CsAu(110) (Pm-3m) covered by CaSO$_4$(001) (Cmcm); ML-r²SCAN+rVV10 (remark: this method failed a lab check); work of separation 0.49 J m-2
CaTi$_2$O$_4$(001) (Cmcm) covered by Zr$_3$GeO$_8$(001) (I-42m); ML-r²SCAN+rVV10 (remark: this method failed a lab check); work of separation 2.20 J m-2
CrN(100) (Fm-3m) covered by Si$_3$N$_4$(11-20) (P6$_3$/m); ML-r²SCAN+rVV10 (remark: this method failed a lab check); work of separation 2.53 J m-2
LaN(100) (Fm-3m) covered by SnO$_2$(110) (P4$_2$/mnm), fit 2; ML-r²SCAN+rVV10 (remark: this method failed a lab check); work of separation 1.22 J m-2